Estimated by a model fitted to DFT

[ML-predicted r²SCAN+rVV10] orthorhombic Sr3Sn2O7(100)/monoclinic Ga2O3(100) stack: work of separation = 0.85 J/m²
[ML-predicted r²SCAN+rVV10] hexagonal Zr2InN(0001)/tetragonal Cu2ZnGeSe4(101) stack (remark: this method failed a lab check: work of separation): work of separation = 3.34 J/m²
[ML-predicted r²SCAN+rVV10] P63/mmc GaS(0001) on P63mc BeO(11-20): work of separation = 0.3 J/m²
[ML-predicted r²SCAN+rVV10] cubic Mo(100)/cubic MgAu(110) stack: work of separation = 2.83 J/m²
[ML-predicted r²SCAN+rVV10] orthorhombic CaAg(111)/rhombohedral Ba2PCl(01-12) stack (remark: this method failed a lab check: work of separation): work of separation = 0.64 J/m²
[ML-predicted r²SCAN+rVV10] Y(0001)/tugarinovite-structured WO2(111) stack (remark: this method has passed no lab check, and failed one on pairs that react): work of separation = 2.78 J/m²
[ML-predicted r²SCAN+rVV10] In(101) on V2C(110) (ζ-Fe2N structure) (remark: this method has passed no lab check, and failed one on pairs that react): work of separation = 2.62 J/m²
[ML-predicted r²SCAN+rVV10] tetragonal Pt2Si(112)/cubic SiGe(110) stack (remark: this method failed a lab check: work of separation): work of separation = 2.89 J/m²
[ML-predicted r²SCAN+rVV10] P6/mmm YCo5(11-21) on P63/mmc Hf(0001): work of separation = 4.45 J/m²
[ML-predicted r²SCAN+rVV10] Fm-3m Co2FeAl(110) on P3121 BaZnO2(01-12) (remark: this method failed a lab check: work of separation): work of separation = 1.56 J/m²
[ML-predicted r²SCAN+rVV10] Ca(111) on PbWO4(001) (scheelite structure) (remark: this method failed a lab check: a work of adhesion's change between two substrates): work of separation = 1.48 J/m²
[ML-predicted r²SCAN+rVV10] tetragonal CuAl2(101)/tetragonal TaP(001) stack: work of separation = 3.86 J/m²
[ML-predicted r²SCAN+rVV10] Fm-3m LaP(100) on P4/nmm LaSF(001): work of separation = 0.5 J/m²
[ML-predicted r²SCAN+rVV10] tetragonal CuGaS2(110)/cubic GaSb(110) stack: work of separation = 0.5 J/m²
[ML-predicted r²SCAN+rVV10] hexagonal Co(0001)/tetragonal Fe2B(001) stack: work of separation = 5.01 J/m²
[ML-predicted r²SCAN+rVV10] tetragonal AgAlSe2(110)/orthorhombic Bi2GeO5(110) stack: work of separation = 1.05 J/m²